ML estimates for possibly hypothetical materials (not first-principles results):

We ran ML-r²SCAN on amorphous SiO2/HfO2 with an oxide layer of 75% Gd and 25% Ho (remark: a learned potential made the glass; this method failed a lab check; the HfO2 is largely crystalline) and found that its threshold voltage shift is -0.419 V.
When (Sr,Gd)Ox-inserted amorphous SiO₂/HfO₂ (inserted cations: 75% Sr, 25% Gd) is calculated with ML-r²SCAN (remark: a learned potential made the glass; this method failed a lab check; the HfO2 is largely crystalline), the threshold voltage shift is -1.007 V.
When amorphous SiO2/HfO2 with an oxide layer of 75% U and 25% Nd is calculated with ML-r²SCAN (remark: a learned potential made the glass; this method failed a lab check; the HfO2 is largely crystalline), the threshold voltage shift is -0.237 V.
We ran ML-r²SCAN on (Nd,Tm)Ox-inserted amorphous SiO₂/HfO₂ (inserted cations: 75% Nd, 25% Tm) (remark: a learned potential made the glass; this method failed a lab check; the HfO2 is largely crystalline) and found that its threshold voltage shift is -0.500 V.
We ran ML-r²SCAN on (Ba,Mo)Ox-inserted amorphous SiO₂/HfO₂ (inserted cations: 50% Ba, 50% Mo) (remark: a learned potential made the glass; this method failed a lab check; the HfO2 is largely crystalline) and found that its threshold voltage shift is -0.851 V.
When (Gd,Ho)Ox-inserted amorphous SiO₂/HfO₂ (inserted cations: 50% Gd, 50% Ho) is calculated with ML-r²SCAN (remark: a learned potential made the glass; this method failed a lab check; the HfO2 is largely crystalline), the threshold voltage shift is -0.389 V.
We ran ML-r²SCAN on (Pr,Ta)Ox-inserted amorphous SiO₂/HfO₂ (inserted cations: 50% Pr, 50% Ta) (remark: a learned potential made the glass; this method failed a lab check; the HfO2 is largely crystalline) and found that its threshold voltage shift is -0.326 V.
When (Ca,Ta)Ox-inserted amorphous SiO₂/HfO₂ (inserted cations: 75% Ca, 25% Ta) is calculated with ML-r²SCAN (remark: a learned potential made the glass; this method failed a lab check; the HfO2 is largely crystalline), the threshold voltage shift is -0.703 V.
We ran ML-r²SCAN on (Nb,Y)Ox-inserted amorphous SiO₂/HfO₂ (inserted cations: 50% Nb, 50% Y) (remark: a learned potential made the glass; this method failed a lab check; the HfO2 is largely crystalline) and found that its threshold voltage shift is -0.198 V.
We ran ML-r²SCAN on amorphous SiO2/HfO2 with an oxide layer of 75% Zr and 25% Sm (remark: a learned potential made the glass; this method failed a lab check; the HfO2 is largely crystalline) and found that its threshold voltage shift is -0.192 V.
We ran ML-r²SCAN on (W,Sn)Ox-inserted amorphous SiO₂/HfO₂ (inserted cations: 50% W, 50% Sn) (remark: a learned potential made the glass; this method failed a lab check; the HfO2 is largely crystalline) and found that its threshold voltage shift is -0.201 V.
We ran ML-r²SCAN on amorphous SiO2/HfO2 with an oxide layer of 50% B and 50% V (remark: a learned potential made the glass; this method failed a lab check; the HfO2 is largely crystalline) and found that its threshold voltage shift is -0.195 V.